Surrogate-model predictions

ML-estimated r2SCAN+rVV10 gives TiO2(110) (P4_2/mnm) covered by ScNiBi(110) a work of separation W_sep of 1.76 J m⁻².
ML-estimated r2SCAN+rVV10 predicts that TiSe(10-10) covered by Ti6Ge5(110) has a work of separation W_sep of 1.74 J m⁻².
ML-estimated r2SCAN+rVV10 gives K2Pt(111) covered by HfW2(111) (remark: this method failed a lab check: work of separation) a work of separation W_sep of 2.24 J m⁻².
ML-estimated r2SCAN+rVV10 gives Ti2GaN(10-10) covered by CoSi2(110) a work of separation W_sep of 2.16 J m⁻².
ML-estimated r2SCAN+rVV10 gives Fd-3m ZrMo2(111) on P63/mmc Zr3Al3C5(0001) a work of separation W_sep of 3.19 J m⁻².
ML-estimated r2SCAN+rVV10 predicts that Co2MnSi(211) covered by NbGa3(101) has a work of separation W_sep of 3.67 J m⁻².
ML-estimated r2SCAN+rVV10 predicts that Fd-3m Si(110) on P-3m1 BaMg2P2(0001) has a work of separation W_sep of 1.17 J m⁻².
ML-estimated r2SCAN+rVV10 predicts that CaMg2Sb2(0001) covered by InN(0001)A has a work of separation W_sep of 2.1 J m⁻².
ML-estimated r2SCAN+rVV10 predicts that P213 CoSi(111) on Fd-3m LaMg2(111) has a work of separation W_sep of 3.72 J m⁻².
ML-estimated r2SCAN+rVV10 predicts that Ni3Si(110) covered by Mo2C(010) has a work of separation W_sep of 5.05 J m⁻².
ML-estimated r2SCAN+rVV10 gives Sr2PdO3(001) covered by SrAl4O7(110) a work of separation W_sep of 1.48 J m⁻².
ML-estimated r2SCAN+rVV10 gives Sc(0001) on NbB(111) (CrB structure) (remark: this method has passed no lab check, and failed one on pairs that react) a work of separation W_sep of 3.95 J m⁻².
ML-estimated r2SCAN+rVV10 gives MnPd(110) covered by Ta2AlC(0001) a work of separation W_sep of 4.37 J m⁻².
ML-estimated r2SCAN+rVV10 predicts that Fddd TiGe2(111) on Pm-3m HoTl(110) has a work of separation W_sep of 2.04 J m⁻².
ML-estimated r2SCAN+rVV10 gives FePt(100) covered by CoGa3(100) a work of separation W_sep of 3.47 J m⁻².
ML-estimated r2SCAN+rVV10 predicts that AuBr(001) covered by LaCuOSe(100) has a work of separation W_sep of 0.41 J m⁻².
ML-estimated r2SCAN+rVV10 gives Cu2CdGeSe4(001) covered by ScNi2(111) (remark: this method failed a lab check: work of separation) a work of separation W_sep of 2.63 J m⁻².
ML-estimated r2SCAN+rVV10 gives a Ta(110)/rutile-type SiO2(100) stack (remark: this method failed a lab check: a work of adhesion's change between two substrates) a work of separation W_sep of 1.37 J m⁻².
ML-estimated r2SCAN+rVV10 predicts that LaZn5(0001) covered by Na(110) has a work of separation W_sep of 1.23 J m⁻².
ML-estimated r2SCAN+rVV10 predicts that In2Ge2O7(010) covered by NaF(100) has a work of separation W_sep of 0.79 J m⁻².
ML-estimated r2SCAN+rVV10 gives AgCl(100) covered by K2O(111) a work of separation W_sep of 0.42 J m⁻².
ML-estimated r2SCAN+rVV10 gives V3B4(112) covered by TaO2(110) a work of separation W_sep of 2.13 J m⁻².
ML-estimated r2SCAN+rVV10 predicts that a TiN(001)/YAlO3(001) stack (remark: this method failed a lab check: a work of adhesion's change between two substrates) has a work of separation W_sep of 1.49 J m⁻².
ML-estimated r2SCAN+rVV10 gives Zn(0001) covered by Ti3InN(100) a work of separation W_sep of 2.28 J m⁻².